Output of a DFT surrogate for possibly hypothetical materials (not first-principles results)

We ran ML-r2SCAN+rVV10 on the hexagonal NiSb(10-11)/tetragonal AlGaAs2(001) [zincblende (100)] interface, coincidence cell 3 and found that its dipole-induced potential shift at the interface is 0.0 eV.

When the cubic Li2S(110)/monoclinic In2Ge2O7(010) interface is calculated with ML-r2SCAN+rVV10, the dipole-induced potential shift at the interface is -0.1 eV.

We ran ML-r2SCAN+rVV10 on the β-Ta2N(10-10)/hexagonal LiO(11-20) interface and found that its dipole-induced potential shift at the interface is 0.9 eV.

We ran ML-r2SCAN+rVV10 on the half-Heusler VFeSb(110)/orthorhombic LaAsTe(101) interface and found that its dipole-induced potential shift at the interface is 0.5 eV.

We ran ML-r2SCAN+rVV10 on the orthorhombic Ta5B6(010)/cubic InP(110) interface, coincidence cell 2 and found that its dipole-induced potential shift at the interface is 0.9 eV.

When F-43m GaSb(110) on P63/mmc InSe(0001) is calculated with ML-r2SCAN+rVV10, the dipole-induced potential shift at the interface is -0.1 eV.

We ran ML-r2SCAN+rVV10 on P6/mmm BaAg5(0001) on Pm-3m RbHgF3(100), fit 2 and found that its dipole-induced potential shift at the interface is -1.2 eV.

When the tetragonal AlInAs2(100) [zincblende (110)]/cubic MgSe(100) interface is calculated with ML-r2SCAN+rVV10, the dipole-induced potential shift at the interface is 1.0 eV.

When P42/mnm RuO2(101) on Pnma Sr2Sn(101) is calculated with ML-r2SCAN+rVV10, the dipole-induced potential shift at the interface is 2.5 eV.

When the tetragonal BaO2(001)/cubic Si(111) interface is calculated with ML-r2SCAN+rVV10, the dipole-induced potential shift at the interface is -0.2 eV.

We ran ML-r2SCAN+rVV10 on the trigonal MgBr2(0001)/cubic Ge(110) interface, coincidence cell 2 and found that its dipole-induced potential shift at the interface is -0.2 eV.

We ran ML-r2SCAN+rVV10 on Fm-3m K2Se(110) on F-43m BN(110) and found that its dipole-induced potential shift at the interface is -2.2 eV.

We ran ML-r2SCAN+rVV10 on the scheelite-type SrZnF4(001)/hexagonal WSe2(0001) interface and found that its dipole-induced potential shift at the interface is 0.0 eV.

When the trigonal BaSb2O6(11-20)/orthorhombic RuSb2(010) interface is calculated with ML-r2SCAN+rVV10, the dipole-induced potential shift at the interface is 0.1 eV.

We ran ML-r2SCAN+rVV10 on the tetragonal TaMoN(001)/trigonal CaO2H2(0001) interface and found that its dipole-induced potential shift at the interface is 1.9 eV.

When the tetragonal MgH2(100)/rhombohedral Ba2PCl(10-14) interface is calculated with ML-r2SCAN+rVV10, the dipole-induced potential shift at the interface is 1.5 eV.